# Values estimated by a neural network for materials that may not exist

LaSr4Pd5 (#123) by ML-r²SCAN → resistivity times mean free path along best axis 22.6 ×10⁻¹⁶ Ω m²
CsZr18Se20 (#25) by ML-r²SCAN → Poisson ratio 0.246